| Crystal | Space group | Theory | Remark | Result |
|---|---|---|---|---|
| amorphous Te38P34S28 oxide | - | ML-r²SCAN+rVV10 | a learned potential made the glass | elastic modulus 49.4 GPa |
| Mn5Rh6Sn | Immm | ML-r2SCAN | - | plasma energy ħω_p 3.26 eV |
| NaPa2Sn2NO10 | P-3, No. 147 | ML-r2SCAN | - | shear modulus 38.7 GPa |
| La2Sn3Ni4 | Fmmm, No. 69 | ML-r2SCAN | - | plasma energy ħω_p 3.08 eV |